| Compound | Method | Remark | VBM of the first layer relative to the second layer [eV] |
|---|---|---|---|
| junction between In0.3125Ga0.6875As0.375Sb0.625 and GaSb, (001) orientation, at the in-plane lattice constant of GaSb | ML-HSE06+SOC | this method failed a lab check | -0.12 |
| junction between InAs1−xSbx (x = 0.25) and In0.3125Al0.6875As0.4375Sb0.5625, (001) orientation, at the in-plane lattice constant of Al0.0625Ga0.9375Sb | ML-HSE06+SOC | this method failed a lab check | 0.15 |
| In0.9375Ga0.0625As0.375P0.625/In0.8125Al0.1875As on InP(110) | ML-HSE06+SOC | this method failed a lab check | -0.23 |
| junction between MgS1−xTex (x = 0.25) and InxAl1−xSb (x = 0.125), (001) orientation, at the in-plane lattice constant of AlAs0.5625Sb0.4375 | ML-HSE06+SOC | this method failed a lab check | -1.99 |
| junction between CdS and MgS, (001) orientation, at the in-plane lattice constant of ZnSe | ML-HSE06+SOC | this method failed a lab check | 1.00 |
| In0.125Ga0.875As/In0.5Al0.0625Ga0.4375As on GaAs(001) | ML-HSE06+SOC | this method failed a lab check | -0.09 |
| junction between InAs1−xPx (x = 0.5625) and Zn0.5625Cd0.4375Se0.9375Te0.0625, (001) orientation, at the in-plane lattice constant of In0.25Al0.75Sb | ML-HSE06+SOC | this method failed a lab check | 0.38 |
| junction between In0.6875Al0.3125As0.75P0.25 and AlAs, (001) orientation, at the in-plane lattice constant of InP | ML-HSE06+SOC | this method failed a lab check | 0.15 |
| junction between MgS and InP, (001) orientation, at the in-plane lattice constant of AlAs0.9375P0.0625 | ML-HSE06+SOC | this method failed a lab check | -2.20 |
| junction between InxAl1−xP (x = 0.8125) and In0.25Al0.3125Ga0.4375As, (001) orientation, at the in-plane lattice constant of GaAs | ML-HSE06+SOC | this method failed a lab check | -0.40 |
| junction between ZnxMg1−xTe (x = 0.625) and AlAs1−xSbx (x = 0.875), (001) orientation, at the in-plane lattice constant of InP | ML-HSE06+SOC | this method failed a lab check | -0.59 |
| junction between InxAl1−xN (x = 0.25) and In0.1875Al0.25Ga0.5625N, (0001) orientation, at the in-plane lattice constant of GaN | ML-HSE06+SOC | this method failed a lab check | -0.20 |
| junction between InAs1−xPx (x = 0.3125) and MgS1−xTex (x = 0.6875), (001) orientation, at the in-plane lattice constant of Hg0.3125Cd0.6875Te | ML-HSE06+SOC | this method failed a lab check | 0.84 |
| junction between InxGa1−xP (x = 0.5) and Si, (001) orientation, at the in-plane lattice constant of GaAs | ML-HSE06+SOC | this method failed a lab check | -0.29 |
| junction between InxGa1−xSb (x = 0.3125) and InxAl1−xSb (x = 0.125), (110) orientation, at the in-plane lattice constant of Ge | ML-HSE06+SOC | this method failed a lab check | 0.48 |
| junction between ZnxCd1−xSe (x = 0.0625) and InxGa1−xAs (x = 0.3125), (001) orientation, at the in-plane lattice constant of GaAs0.0625Sb0.9375 | ML-HSE06+SOC | this method failed a lab check | -0.97 |
| GaSb/In0.3125Al0.6875As0.75Sb0.25 on GaSb(001) | ML-HSE06+SOC | this method failed a lab check | 0.55 |
| junction between AlAs and InxAl1−xP (x = 0.1875), (001) orientation, at the in-plane lattice constant of GaAs | ML-HSE06+SOC | this method failed a lab check | 0.30 |
| junction between Ge1−xSnx (x = 0.125) and InxAl1−xAs (x = 0.5), (001) orientation, at the in-plane lattice constant of GaAs | ML-HSE06+SOC | this method failed a lab check | 0.94 |
| junction between HgxMg1−xS (x = 0.5) and ZnxCd1−xSe (x = 0.8125), (001) orientation, at the in-plane lattice constant of Zn0.0625Cd0.9375S | ML-HSE06+SOC | this method failed a lab check | -0.60 |
| junction between GaAs and InxAl1−xP (x = 0.0625), (001) orientation, at the in-plane lattice constant of AlP0.4375Sb0.5625 | ML-HSE06+SOC | this method failed a lab check | 0.78 |
| junction between InxGa1−xAs (x = 0.8125) and In0.5Al0.5As0.75Sb0.25, (001) orientation, at the in-plane lattice constant of InP | ML-HSE06+SOC | this method failed a lab check | -0.02 |
| junction between InxAl1−xAs (x = 0.25) and GaAs1−xSbx (x = 0.375), (001) orientation, at the in-plane lattice constant of GaSb | ML-HSE06+SOC | this method failed a lab check | -0.62 |
| junction between GaSb and InxAl1−xAs (x = 0.75), (001) orientation, at the in-plane lattice constant of InP | ML-HSE06+SOC | this method failed a lab check | 0.92 |
| junction between AlAs1−xSbx (x = 0.4375) and Al0.8125Ga0.1875As0.8125Sb0.1875, (001) orientation, at the in-plane lattice constant of GaAs | ML-HSE06+SOC | this method failed a lab check | 0.26 |
| junction between ZnxCd1−xSe (x = 0.625) and In0.3125Al0.1875Ga0.5As0.5625P0.4375, (001) orientation, at the in-plane lattice constant of InP | ML-HSE06+SOC | this method failed a lab check | -0.67 |
| junction between Si1−xGex (x = 0.28125) and Si1−xSnx (x = 0.03125), (001) orientation, at the in-plane lattice constant of Si | ML-HSE06+SOC | this method failed a lab check | 0.16 |
| junction between AlxGa1−xAs (x = 0.3125) and InxAl1−xAs (x = 0.25), (001) orientation, at the in-plane lattice constant of GaAs | ML-HSE06+SOC | this method failed a lab check | 0.15 |
| junction between In0.375Ga0.625P0.3125Sb0.6875 and ZnxMg1−xTe (x = 0.9375), (110) orientation, at the in-plane lattice constant of ZnTe | ML-HSE06+SOC | this method failed a lab check | 0.61 |
| CdS0.6875Te0.3125/In0.4375Ga0.5625As0.375Sb0.625 on Zn0.875Cd0.125Te(001) | ML-HSE06+SOC | this method failed a lab check | -1.02 |
| MgS0.875Se0.125/Al0.875Ga0.125As0.75Sb0.25 on GaAs(001) | ML-HSE06+SOC | this method failed a lab check | -2.46 |
| junction between GaAs1−xSbx (x = 0.375) and GaAs, (001) orientation, at the in-plane lattice constant of InP | ML-HSE06+SOC | this method failed a lab check | 0.18 |